| formula | symmetry | case | method | WF [eV] |
|---|---|---|---|---|
| Li3O4 | P-6m2, no. 187 | (0001) slab | ML-r2SCAN meta-GGA | 4.2 |
| PtO | Pbcm, no. 57 | (110) slab | ML-r2SCAN meta-GGA | 6.1 |
| Au6Cu5Zn4Zr5 | Immm, no. 71 | (103) slab | ML-DFT (PBEsol) | 4.2 |
| Sn3YLa5 | P6_3/mcm, no. 193 | (11-22) slab | ML-r2SCAN meta-GGA | 3.1 |
| Nb2Zr | Fd-3m, no. 227 | (331) slab | ML-DFT (PBEsol) | 3.7 |
| HfNi2 | Pnma, no. 62 | (011) slab | ML-DFT (PBEsol) | 4.1 |
| fcc Al | - | (110) slab | ML-r2SCAN meta-GGA | 4.1 |
| ScBeZr | P6_3/mmc, no. 194 | (10-12) slab | ML-r2SCAN meta-GGA | 3.5 |